ML-r²SCAN+rVV10 predicts that the (02-21) surface of Rb4In2SeO8 (space group P3) has a surface energy γ of 0.59 J/m^2. ML-r2SCAN gives a La$_{2}$PtCu(001) slab (space group Amm2, orthorhombic) a surface energy γ of 0.73 J/m^2. ML-r2SCAN gives a Ti6MnC6N(11-23) slab (space group R-3) a surface energy γ of 1.70 J/m^2. ML-r2SCAN predicts that the (111) surface of Nb2BeSi3 (space group C2221) has a surface energy γ of 2.13 J/m^2. ML-r2SCAN gives the (011) surface of MnOs6Si (space group Cmmm) a surface energy γ of 2.75 J/m^2. ML-r2SCAN predicts that a Li$_{12}$Mg$_{3}$Si$_{4}$(111) slab (space group I$\bar{4}$3d, cubic) has a surface energy γ of 0.71 J/m^2. ML-r2SCAN predicts that the (011) surface of AgBi5Nb4Te18 (space group Pmc21) has a surface energy γ of 0.18 J/m^2. ML-r²SCAN+rVV10 predicts that a MgTl$_{2}$Se$_{2}$Br$_{2}$(0001) slab (space group R$\bar{3}$m, rhombohedral) has a surface energy γ of 0.13 J/m^2.